CaMgP$_{2}$O$_{7}$ (P$\bar{1}$, No. 2), F at the O position (FO) by ML-r²SCAN with HSE06 band edges (remark: further charges may be stable) => charge-state transition level (0/-1) referenced to the VBM 4.7 eV
CaSnSb$_{2}$ (I$\bar{4}$2d, No. 122), Sb vacancy (VSb) by ML-r²SCAN+rVV10 with HSE06 band edges (remark: further charges may be stable) => charge-state transition level (0/-1) referenced to the VBM 0.3 eV
RaHf$_{2}$MgSe$_{6}$ (Pnma, No. 62), Br at the Se position (BrSe) by ML-HSE06 (remark: further charges may be stable) => charge-state transition level (0/-1) referenced to the VBM 2.0 eV
MgSiN2 (I-42d), Al on Si's site by ML-r²SCAN with HSE06 band edges (remark: further charges may be stable) => charge-state transition level (0/-1) referenced to the VBM 1.1 eV
double perovskite Ba$_{2}$CaTeO$_{6}$, K at the Ba position (KBa) by ML-DD-RSH-CAM (remark: further charges may be stable) => charge-state transition level (0/-1) referenced to the VBM 1.6 eV
Ca2GeSe3 (P-3m1), Ca on Se's site by ML-DD-RSH-CAM (remark: further charges may be stable) => charge-state transition level (0/-1) referenced to the VBM 1.8 eV
AgBi$_{2}$Se$_{3}$Cl (P2$_{1}$/m, No. 11), Pb at the Bi position (PbBi) by ML-HSE06 (remark: further charges may be stable) => charge-state transition level (0/-1) referenced to the VBM 0.0 eV
Sr3AlSb3 (Cmce), Fe on Al's site by ML-HSE06 (remark: further charges may be stable) => charge-state transition level (0/-1) referenced to the VBM 0.4 eV
Ba$_{3}$Al$_{4}$O$_{9}$ (P$\bar{1}$, No. 2), Cr at the Al position (CrAl) by ML-HSE06 (remark: further charges may be stable) => charge-state transition level (0/-1) referenced to the VBM 4.4 eV
1:2 ordered perovskite Ba$_{3}$MgTa$_{2}$O$_{9}$, Li at the Mg position (LiMg) by ML-r²SCAN with HSE06 band edges (remark: further charges may be stable) => charge-state transition level (0/-1) referenced to the VBM 0.7 eV
BaBi$_{2}$O$_{4}$ (C2/m, No. 12), K at the Ba position (KBa) by ML-DD-RSH-CAM (remark: further charges may be stable) => charge-state transition level (0/-1) referenced to the VBM 1.2 eV
Li$_{3}$SbO$_{3}$ (I$\bar{4}$3m, No. 217), Sb on the Li site (SbLi) by ML-HSE06 (remark: further charges may be stable) => charge-state transition level (0/-1) referenced to the VBM 3.4 eV
MgZnGeO$_{4}$ (R3m, No. 160), Ga at the Ge position (GaGe) by ML-r²SCAN with HSE06 band edges (remark: further charges may be stable) => charge-state transition level (0/-1) referenced to the VBM 1.3 eV
Li$_{6}$Ho(BO$_{3}$)$_{3}$ (P2$_{1}$/c, No. 14), N at the O position (NO) by ML-r²SCAN with HSE06 band edges (remark: further charges may be stable; 4f levels left out) => charge-state transition level (0/-1) referenced to the VBM 2.5 eV
Zn$_{2}$SnSe$_{4}$ (Pnma, No. 62), vanadium at the Sn position by ML-HSE06 (remark: further charges may be stable) => charge-state transition level (0/-1) referenced to the VBM 0.8 eV
KNdZnSe$_{3}$ (Cmcm, No. 63), K vacancy (VK) by ML-DD-RSH-CAM (remark: further charges may be stable; 4f levels left out) => charge-state transition level (0/-1) referenced to the VBM 0.4 eV
Cd$_{5}$SeO$_{4}$ (I$\bar{4}$m2, No. 119), Se on the Cd site (SeCd) by ML-r²SCAN with HSE06 band edges (remark: further charges may be stable) => charge-state transition level (0/-1) referenced to the VBM 1.2 eV
NaVO2 (R-3m), interstitial V by ML-r²SCAN with HSE06 band edges (remark: further charges may be stable) => charge-state transition level (0/-1) referenced to the VBM 2.5 eV
As2SeS2 (P21/c), I on Se's site by ML-HSE06 (remark: further charges may be stable) => charge-state transition level (0/-1) referenced to the VBM 1.5 eV
Sr2YSbO6 (P21/c), Li on Sr's site by ML-DD-RSH-CAM (remark: further charges may be stable) => charge-state transition level (0/-1) referenced to the VBM 2.1 eV
AgCdInS3 (Cm), S vacancy by ML-r²SCAN+rVV10 with HSE06 band edges (remark: further charges may be stable) => charge-state transition level (0/-1) referenced to the VBM 1.3 eV
ZnFe$_{2}$O$_{4}$ (Imma, No. 74), C at the O position (CO) by ML-r²SCAN with HSE06 band edges (remark: further charges may be stable) => charge-state transition level (0/-1) referenced to the VBM 1.9 eV
MoSe$_{2}$ (P6$_{3}$/mmc, No. 194), O at the Se position (OSe) by ML-HSE06 (remark: further charges may be stable) => charge-state transition level (0/-1) referenced to the VBM 1.5 eV
Sr$_{2}$MgTeO$_{6}$ (C2/m, No. 12), Cr at the Mg position (CrMg) by ML-r²SCAN with HSE06 band edges (remark: further charges may be stable) => charge-state transition level (0/-1) referenced to the VBM 4.7 eV